Machine-learning estimates, not calculations

| compound | theory | remark | work of separation [J/m²] |
|---|---|---|---|
| NdZn (110) with a TiAl3 (001) overlayer | surrogate r²SCAN+rVV10 | - | 2.52 |
| P63/mmc PtSn(10-10) on P63/mmc Cr2AlC(10-10) | surrogate r²SCAN+rVV10 | - | 1.65 |
| ZnGeN2 (010) with a ScGe (111) overlayer | surrogate r²SCAN+rVV10 | this method failed a lab check: work of separation | 1.91 |
| BiNbO4 (010) with a Nb3Si2 (111) overlayer | surrogate r²SCAN+rVV10 | this method failed a lab check: work of separation | 1.91 |